Learned estimates of DFT results for real and hypothetical materials (not simulated directly).

* Ni5B16 in Pmma, orthorhombic: ML-DFT-r2SCAN plasma frequency ωp 2.7 eV
* Zn3NiLa2Sb4 in P-4m2, tetragonal: ML-DFT-r2SCAN plasma frequency ωp 4.0 eV
* Sn2Zn4Ba in Cmmm, orthorhombic: ML-DFT-r2SCAN plasma frequency ωp 5.2 eV
* Mo3Ta2Zr4Y5 in Pbca, orthorhombic: ML-DFT-r2SCAN plasma frequency ωp 1.9 eV